Estimates for ideal, clean interfaces

## β-Co (110)/Ta2C (0001)
surrogate r2SCAN+rVV10 results
work of separation (WoS): 4.88 J/m^2